amorphous Al76Si24 oxynitride with 31% N
functional: ML-r²SCAN+rVV10
remark: a learned potential made the glass
per-atom formation energy: -2.52 eV atom⁻¹

tetragonal Fe1 Mg1 O12 V4 (I-4)
functional: ML-r²SCAN+U
remark: without LO-TO splitting
maximum zone-center phonon frequency (no LO-TO splitting): 987 cm-1

rhombohedral Sb2Te3 (0001)/orthorhombic CsS (011) heterojunction
functional: ML-r²SCAN+rVV10 with HSE06 band edges
barrier height for holes going from Sb2Te3 to CsS: -0.01 eV

ZrC (100) contact to ML PdS2
functional: ML-r²SCAN+rVV10
Wad (unrelaxed): 0.81 J/m^2

cubic Au1 Mg15 Y2 Zr4 (F-43m)
functional: ML-PBEsol
electrical resistivity at 300 K: 94 μΩ-cm

monoclinic C5H6BiCl4Co (Cc)
functional: ML-r²SCAN and r²SCAN+rVV10
static relative permittivity: 6.03

monoclinic HfTiO4 (hafnium titanate) (P2/c), Nb at the Hf position (Nb_Hf)
functional: ML-r²SCAN with HSE06 band edges
remark: further charges may be stable
(0/+1) charge transition level above the VBM: 3.48 eV

monoclinic Al1 B2 In1 S6 (C2)
functional: ML-r²SCAN
optical dielectric constant calculated with r2SCAN: 5.51